compound & space group & method & remark & highest optical phonon frequency at Γ [1/cm] \\
\hline
Mn2Co6Sn3Ge9 & P4/mmm & ML-r²SCAN & without LO-TO splitting & 303 \\
NiZrO3 & R-3 & ML-r2SCANh & without LO-TO splitting & 685 \\
GeTeS & P21/c & ML-r2SCAN+rVV10 & without LO-TO splitting & 388 \\
half-Heusler ZrPtSn & - & ML-r²SCAN & without LO-TO splitting & 194 \\
Mg2AlO3Br & I4mm & ML-r²SCAN & without LO-TO splitting & 751 \\
Li2SrGeO4 & P3121 & ML-r²SCAN & without LO-TO splitting & 788 \\
LaYV2O8 & I-4m2 & ML-r²SCAN & without LO-TO splitting & 908 \\
BaYMn2O5 & P4/mmm & ML-r2SCAN+U & without LO-TO splitting & 564 \\
Zr3Sc4TaMn4 & C2/m & ML-r²SCAN & without LO-TO splitting & 266 \\
Li2O & P-3 & ML-r²SCAN & without LO-TO splitting & 656 \\
CdTe & P6422 & ML-r2SCAN+rVV10 & without LO-TO splitting & 162 \\
BaGe2F6 & C2/c & ML-r²SCAN & without LO-TO splitting & 548 \\
YTeO3(CO3) & Cmce & ML-r2SCAN+rVV10 & without LO-TO splitting & 1577 \\
CaV3Ni2O9F3 & P21/m & ML-r²SCAN & without LO-TO splitting & 971 \\
Rb2OsO3 & P63/m & ML-r2SCAN+rVV10 & without LO-TO splitting & 864 \\
Cd3GaAgTeSe4 & C2/m & ML-r²SCAN & without LO-TO splitting & 242 \\